Machine-learning estimates, not calculations

When Li2O(111) (Fm-3m) with a Ge2Sb2Te5(0001) (P-3m1) overlayer is calculated with ML-r²SCAN+rVV10, the work of separation is 0.27 J/m². We ran ML-r²SCAN+rVV10 on Cu(111) on Sn-ended CaSnO3(010) (orthorhombic perovskite structure) (remark: this method failed a lab check: a work of adhesion's change between two substrates) and found that its work of separation is 1.6 J/m². We ran ML-r²SCAN+rVV10 on ScAlN2(010) (Pmc2_1) [wurtzite (10-10)] with a HfN(100) (Fm-3m) overlayer (remark: this method failed a lab check: work of separation) and found that its work of separation is 1.95 J/m². We ran ML-r²SCAN+rVV10 on Pnma Pd3B(110) on Im-3m Ta(110) and found that its work of separation is 4.3 J/m². We ran ML-r²SCAN+rVV10 on ZnS(100) (F-43m) with a Rh(110) (Fm-3m) overlayer (remark: this method failed a lab check: work of separation) and found that its work of separation is 2.17 J/m². We ran ML-r²SCAN+rVV10 on ThSe2(001) (Pnma) with a Mg4Nb2O9(0001) (P-3c1) overlayer and found that its work of separation is 1.2 J/m². When Cmcm TiSi2(001) on Fm-3m LaS(100) is calculated with ML-r²SCAN+rVV10, the work of separation is 1.36 J/m². When Mg2Si(111) (Fm-3m) with a CaTi2O4(010) (Cmcm) overlayer is calculated with ML-r²SCAN+rVV10 (remark: this method failed a lab check: work of separation), the work of separation is 1.25 J/m². When Ta3B2(110) (P4/mbm) with a V3Ge(111) (Pm-3n) overlayer is calculated with ML-r²SCAN+rVV10, the work of separation is 5.18 J/m². When CaSc2O4(001) (Pnma) with a Ca4P2O(001) (I4/mmm) overlayer is calculated with ML-r²SCAN+rVV10, the work of separation is 0.97 J/m². We ran ML-r²SCAN+rVV10 on NdCd(110) (Pm-3m) with a Ni2Ge(100) (Pnma) overlayer and found that its work of separation is 2.79 J/m². We ran ML-r²SCAN+rVV10 on ZrOS(100) (P2_13) with a CuAlO2(10-10) (P6_3/mmc) overlayer and found that its work of separation is 1.42 J/m². When LiI(110) (Fm-3m) with a SiO2(01-11) (P3_221) overlayer is calculated with ML-r²SCAN+rVV10, the work of separation is 0.57 J/m². When Al(111) on Ti2N(111) (anti-rutile structure) is calculated with ML-r²SCAN+rVV10 (remark: this method has passed no lab check, and failed one on pairs that react), the work of separation is 2.43 J/m². We ran ML-r²SCAN+rVV10 on the Ti-terminated 312 MAX-type Ti3SiC2(0001)–Zn(0001) interface (remark: this method has passed no lab check, and failed one on pairs that react) and found that its work of separation is 3.41 J/m². When the FeSi-type RhSi(110)–Pt(111) interface is calculated with ML-r²SCAN+rVV10 (remark: this method has passed no lab check, and failed one on pairs that react), the work of separation is 3.86 J/m².